Learned estimates of DFT results for real and hypothetical materials (not simulated directly)

ML-DFT-r2SCAN predicts that Au2 Na1 Tl1 (Cmcm) has a heat of formation of -0.21 eV per atom.
ML-r²SCAN with HSE06 band edges gives a Ge-for-B substitution in B2 Ba2 Mg1 O6 (R3̄m) (remark: further charges may be stable) a (−/0) charge transition level above the VBM of 3.06 eV.
ML-r²SCAN+rVV10 predicts that C₉H₁₂BrN₃O₄Cr (P1̄) has a hole mass of 20.7 m₀.
ML-r²SCAN+rVV10 predicts that B₀.₆₉Zn₀.₂₄Y₀.₀₇O₀.₉₇N₀.₂₇₄ glass (remark: a learned potential made the glass) has a formation energy relative to the pure elements of -2.06 eV per atom.